Ta3Rh–a-Al2O3 interface by ML-r²SCAN (remark: a learned potential made the glass; this method failed a lab check) -> effective work function (EWF) 3.9 eV
crystalline TaVN2–a-Al2O3 interface by ML-r²SCAN (remark: a learned potential made the glass; this method failed a lab check) -> effective work function (EWF) 3.4 eV
Al3Ru–a-SiO2 interface by ML-r²SCAN (remark: a learned potential made the glass; this method failed a lab check) -> effective work function (EWF) 3.9 eV
crystalline NbAlC2 on amorphous HfSiO4 with 7 O/nm² between them by ML-r²SCAN (remark: a learned potential made the glass; this method failed a lab check) -> effective work function (EWF) 4.3 eV
Zr3Ru–a-SiO2 interface by ML-r²SCAN (remark: a learned potential made the glass; this method failed a lab check) -> effective work function (EWF) 3.6 eV
WN–a-HfO2 interface by ML-r²SCAN (remark: a learned potential made the glass; this method failed a lab check) -> effective work function (EWF) 4.1 eV
CaMg on amorphous HfSiO4 with 7 O/nm² between them by ML-r²SCAN (remark: a learned potential made the glass; this method failed a lab check) -> effective work function (EWF) 3.7 eV
crystalline Os3Tc–a-HfSiO4 interface, with 2 O/nm² at the interface by ML-r²SCAN (remark: a learned potential made the glass; this method failed a lab check) -> effective work function (EWF) 5.0 eV